Properties predicted by machine learning for possibly hypothetical materials (not simulated directly).

## amorphous Sb15Ge4Te49S32
ML-HSE results
remark: a learned potential made the glass
estimated electronic band gap ignoring tail states: 1.42 eV

## a-Ge–Te–S (36 at.% Ge, 53 at.% Te and 11 at.% S)
ML-r2SCAN+D3 results
remark: a learned potential made the glass
estimated electronic band gap ignoring tail states: 1.00 eV